compound, symmetry, case, theory, remark, acceptor ionization energy (0/-) [eV]
GaSi3Sb, "Cc, #9", Ga antisite on the Sb site (Ga_{Sb}), ML-r2SCAN+rVV10 with HSE06 band edges, further charges may be stable, 0.10